Estimated by a model fitted to DFT

surrogate r²SCAN+rVV10 predicts that cubic HfC(100) deposited on rhombohedral BaNiF6(11-20) (remark: this method failed a lab check: work of separation) has an ideal work of separation of 2.32 J m-2.
surrogate r²SCAN+rVV10 predicts that tetragonal AgLaOS(001) deposited on tetragonal Zn3P2(001) has an ideal work of separation of 1.48 J m-2.